Task: estimate the ML-r2SCAN result for CaTi3ZnPbO9 (P21, monoclinic).
Answer: hole effective mass mh* 2.08 m_0

Task: estimate the ML-r2SCAN+rVV10 result for Pb7Bi4Te11S2 (P-1) (temperature: 300).
Answer: isotropic average of the lattice thermal conductivity tensor at 300 K without isotopic disorder (phonon Boltzmann equation, r2SCAN meta-GGA) 0.57 W m⁻¹ K⁻¹

Task: estimate the ML-r2SCAN on a learned potential's paths result for Ta_i migration in Ta2B (tantalum boride) (P-31m, trigonal) (path: the easiest).
Answer: activation energy for migration 0.61 eV

Q: What does ML-r2SCAN+rVV10 give for the (11-1) surface plane of K2NbBr6 (potassium niobium bromide) (P21/c, monoclinic) (from the bulk band edges)?
A: The ionisation energy is 5.29 eV.

Q: What does ML-r2SCAN give for SrNi2Ir intermetallic (R-3m, rhombohedral)?
A: The enthalpy of formation is -0.13 eV/atom.

Q: What does ML-r2SCAN+rVV10 give for CaWO4(001) (I41/a)/MoTe2(0001) (P63/mmc), lattice match 2 (remark: this method failed a lab check)?
A: The ideal work of separation (W_sep) is 0.31 J/m².

Task: estimate the ML-r2SCAN result for TcMnOs6 (P-6m2) (remark: without LO-TO splitting).
Answer: highest Γ-point phonon frequency 240 1/cm

Q: What does ML-r2SCAN, from the Fermi surface give for Mo2ZnN (molybdenum zinc nitride) (Cmcm, orthorhombic)?
A: The mean plasma frequency is 3.84 eV.

Q: What does ML-HSE06 give for Ba3Zr2O7 (barium zirconium oxide) (I4/mmm, tetragonal)?
A: The electronic part of the relative permittivity (εel) is 4.02.

Q: What does ML-r2SCAN+rVV10 give for double-layer Pd2TlTe3 (remark: this method failed a lab check)?
A: The work of adhesion (Wad) is 0.592 J/m².

Task: estimate the ML-r2SCAN+rVV10 result for CuZn(110) on top of Zr-ended ZrB2(0001) (remark: this method failed a lab check).
Answer: separation work 3.87 J/m²

Task: estimate the ML-r2SCAN result for CaSeO3 (P21/c, monoclinic).
Answer: hole effective mass mh* 4.6 m_0

Q: What does ML-r2SCAN+rVV10 give for the (112) surface plane of Ca2GaSnN3 (calcium gallium tin nitride) (P4/nmm, tetragonal)?
A: The ionisation energy is 3.64 eV.

Task: estimate the ML-HSE06 + SOC result for the interface of InP0.625As0.375 with In0.625Al0.375As0.8125Sb0.1875, (110) orientation, at the in-plane lattice constant of GaSb (remark: this method failed a lab check).
Answer: hole barrier from InAs0.375P0.625 into In0.625Al0.375As0.8125Sb0.1875 -0.21 eV

Q: What does ML-r2SCAN give for zirconium barium tungsten oxynitride glass (Ba/(Zr+Ba+W) = 0.2, W/(Zr+Ba+W) = 0.18, N/(N+O) = 0.41) (remark: a learned potential made the glass)?
A: The total dielectric constant (electronic + ionic) is 21.6.

Q: What does ML-HSE06 give for Ga4Ge3SnSe4 (R-3m)?
A: The estimated bandgap is 0.74 eV.